Task: estimate the ML-r2SCAN meta-GGA result for Si3Mo4 in R-3, #148.
Answer: bulk modulus B0 237 GPa

Q: What does ML-HSE06 + SOC give for the InxGa1−xAs (x = 0.625)/In0.25Al0.75As0.4375Sb0.5625 interface on a (001) InP substrate (remark: this method failed a lab check)?
A: The CBM of In0.25Al0.75As0.4375Sb0.5625 relative to In0.625Ga0.375As is 1.1 eV.

Q: What does ML-r2SCAN+rVV10 with HSE06 band edges give for an orthorhombic NiSi(111) contact to tetragonal CdSnAs2(100) (remark: this method failed a lab check)?
A: The n-SBH is -0.2 eV.

Task: estimate the ML-r2SCAN meta-GGA result for dilute-limit Al incorporation in bcc Ca.
Answer: dissolution energy from the elemental solute 0.0 eV

Task: estimate the ML-r2SCAN+rVV10 result for NaScN4O12 in P-1, #2.
Answer: conduction-band effective mass 7 m₀

Task: estimate the ML model of a dielectric-dependent hybrid + SOC result for the β-AlGaO3/β-AlInxGa1−xO3 (x = 0.25) interface on a (−201) β-Al0.25Ga1.75O3 substrate (remark: this method failed a lab check).
Answer: CBM of β-AlIn0.25Ga0.75O3 relative to β-AlGaO3 -0.2 eV

Task: estimate the ML-r2SCAN+rVV10 result for Bi2Sn2Rb3Se3S5 in P-1, #2.
Answer: average lattice thermal conductivity κL at room temperature without isotope scattering (Boltzmann transport equation, r2SCAN) 0.5 W/(m·K)

Task: estimate the ML-r2SCAN+U+rVV10 result for Mn2HgO8 in P-3, #147.
Answer: conduction-band effective mass 2.6 m₀

Task: estimate the ML model of the study of adsorption in HSE06+D4 (starting from r2SCAN's structures) result for the (0001) surface of BaIn2O3 in P6322.
Answer: fluorine adsorption energy E_ads at the HSE06-D4 level -1.0 eV

Q: What does ML-r2SCAN+rVV10 give for HfAg3La3Se8 in R-3m, #166?
A: The effective mass (holes) is 0.6 m₀.

Task: estimate the ML-r2SCAN+rVV10 result for monolayer SnO on Cr(110).
Answer: unrelaxed work of adhesion 1.8 J/m2

Q: What does ML-HSE06 hybrid DFT give for silver-site strontium (SrAg) in AgNO3 in R3c, #161 (remark: further charges may be stable)?
A: The transition level ε(0/+1) measured from the VBM is 3.0 eV.

Task: estimate the ML-r2SCAN+rVV10 result for LiCs2PS4 in Fddd, #70.
Answer: E_form -1.2 eV/atom

Q: What does ML-r2SCAN+rVV10 with HSE06 band edges give for a phosphorus vacancy (VP) in MnSi3P5 in P1, #1 (growth conditions giving the lowest defect formation energy) (remark: further charges may be stable)?
A: The energy of defect formation with the Fermi level at the gap centre is 2.2 eV.

Q: What does ML-r2SCAN+rVV10 give for monolayer ZrS2 on Ta(100)?
A: The unrelaxed work of adhesion is 3.3 J/m2.

Q: What does ML-r2SCAN+rVV10 give for ordered Zn0.5Hg0.5S in P-4, #81 (300 K)?
A: The monoisotopic lattice thermal conductivity is 1.2 W/(m·K).